Surrogate-model predictions for real and hypothetical materials

As2 Ca1 Ge1 Sr1 in P42mc, tetragonal, temperature: 300 by ML-r²SCAN -> average lattice thermal conductivity κ_L at 300 K without isotope scattering (Boltzmann transport equation, r2SCAN) 1.53 W/m·K